Predictions of a model fitted to DFT for materials that may not exist (not first-principles results):

- Sr2Pb2SmAg3H8 [R3c]: ML-DFT-r2SCAN effective mass of electrons 0.5 m_0